| Crystal | Method | Remark | Electron barrier [eV] |
|---|---|---|---|
| amorphous Y0.6Nb0.4O1.16N0.5 on 4H-SiC | ML-r2SCAN with hybrid band edges | a learned potential made the glass; this method failed a lab check | -0.59 |
| amorphous Si0.8Er0.2O1.9 on 4H-SiC | ML-r2SCAN with hybrid band edges | a learned potential made the glass; this method failed a lab check; 4f levels left out | 2.35 |
| a-Sn0.8Si0.2O2 on a monolayer MoTe2 substrate | ML-r2SCAN with hybrid band edges | a learned potential made the glass; this method failed a lab check | -1.31 |
| a-Ti0.7Si0.3O2 on a monolayer WSe2 substrate | ML-r2SCAN with hybrid band edges | a learned potential made the glass; this method failed a lab check | 0.02 |